In place of calculations or measurements, all entries below give a machine-learned model's estimate of what the named method would yield. Some random noise has been added.

For an overlayer of Co(0001) on Al-ended V2AlC(0001) (211 MAX structure) with an amount of B equivalent to 2/3 ML at the buried interface (remark: not checked against measurements), the relaxed work of separation (impurity left on the energetically preferred surface) expected from ML-r2SCAN is 3.3 J/m2.
ML-r2SCAN predicts the best-site segregation energy (interface minus semiconductor interior) for the S_Si substitutional defect in the interfacial region of PdGa (relaxed from COD 8103055)/Si(111) (remark: an idealized interface) to be -2.55 eV.
According to ML-HSE06, the total binding energy (energy released on assembling the neutral cluster from isolated neutral defects) for the vacancy-centred Sb3CV cluster in silicon equals 5.7 eV.
With exchange and correlation described by ML-HSE06, the binding energy (separated minus paired, all defects neutral) for the 1NN complex of Hf at a site normally held by Si with the Li-on-Ge substitution in SiGe (F-43m) is 2.8 eV.
If you need the pair binding energy for a defect pair in silicon with one Zn atom in place of a host Si atom next to Sn occupying one Si site (remark: all defects neutral), ML-HSE06 gives 0.65 eV.
Here the dopant segregation energy (positive if the dopant prefers the semiconductor interior to every interface site) for Se on a host lattice site at the junction of MoSi2 and Ge(111) (remark: an idealized interface) is given by ML-r2SCAN as -1.9 eV.
In ML-r2SCAN+rVV10, the work of separation after relaxation associated with a film of Au(111) on rutile-type RuO2(100) with 2.1e14 Cr atoms per square centimetre at the interface (remark: this method has passed no lab check, and failed one on pairs that react) is 1.1 J/m2.
Based on ML-r2SCAN, the segregation energy (energy change on moving the dopant from inside the semiconductor to its most stable interface site) for the Cu interstitial at the junction of Au and Ge(001) (remark: an idealized interface) is estimated at about -2.1 eV.
Density functional theory with ML-HSE06 puts the pair binding energy (energy of the isolated neutral defects minus that of the neutral pair) for the Na_Ti substitutional defect and O at an interstitial site on neighbouring sites in TiO2 (P42/mnm) at 0.8 eV.
The interface segregation energy (lowest-energy interface site minus semiconductor bulk site) obtained with ML-r2SCAN for Ta (bcc) on SiGe(001) with a single Cr interstitial at the interface (remark: an idealized interface) is -2.3 eV.
Based on ML-r2SCAN, the dopant segregation energy for Be on a host lattice site at the boundary between Si(001) and a film of Ca5Ge3 (remark: an idealized interface) is estimated at about -1.8 eV.
The ML-HSE06 association energy (energy released on pairing, with all species neutral) for one Nb atom in an interstitial position adjacent to a single vanadium atom replacing Si in silicon is 2.0 eV.
Based on ML-r2SCAN, the segregation energy (best interface site versus semiconductor bulk, negative values favour pile-up) for the ZrAg (relaxed from COD 1509569)/Si(001) interface with N on a host lattice site (remark: an idealized interface) is estimated at -3.44 eV.
